Surrogate-model predictions

Ba on Al's site next to Ti on Al's site in α-Al2O3 was studied in ML-predicted HSE06, where its fixed-charge binding energy for Ba_Al(-1) + Ti_Al(+1) → Ba_Al–Ti_Al(0) equals 0.97 eV.